Estimates for ideal, clean interfaces

| Crystal | Functional | Remark | Ideal work of separation (W_sep) [J/m2] |
|---|---|---|---|
| Pna21 ZnGeN2(010) on Pna21 MgGeN2(010) | ML-predicted r2SCAN+rVV10 | - | 3.86 |
| fcc Pd (100) covered by orthorhombic Cu₃Sn (100) | ML-predicted r2SCAN+rVV10 | - | 3.42 |
| tetragonal Ag₂BaGeS₄ (100) covered by orthorhombic SnS (100) | ML-predicted r2SCAN+rVV10 | - | 0.29 |
| Fm-3m Au(111) on Pm-3m VIr3(110) | ML-predicted r2SCAN+rVV10 | - | 3.26 |
| Cmcm CaTi2O4(010) on P63/mmc WB2(0001) | ML-predicted r2SCAN+rVV10 | - | 3.51 |
| rhombohedral KPrS₂ (0001) covered by tetragonal MoO₂ (100) | ML-predicted r2SCAN+rVV10 | this method failed a lab check: work of separation | 0.44 |
| orthorhombic V₂B₃ (111) covered by L10 NbIr (101) | ML-predicted r2SCAN+rVV10 | - | 4.71 |
| tetragonal Sr₂ZnN₂ (001) covered by trigonal AgScSe₂ (101̄4) | ML-predicted r2SCAN+rVV10 | - | 1.09 |
| half-Heusler TaRuSb (110) covered by half-Heusler TmNiSb (100) | ML-predicted r2SCAN+rVV10 | - | 2.68 |
| hexagonal ZrNi₃ (101̄1) covered by tetragonal TiGa₃ (001) | ML-predicted r2SCAN+rVV10 | - | 4.35 |
| hexagonal BaAg₅ (0001) covered by monoclinic TaSe₃ (101̄) | ML-predicted r2SCAN+rVV10 | - | 1.09 |
| cubic AgCl (100) covered by orthorhombic Sb₂S₃ (100) | ML-predicted r2SCAN+rVV10 | - | 0.43 |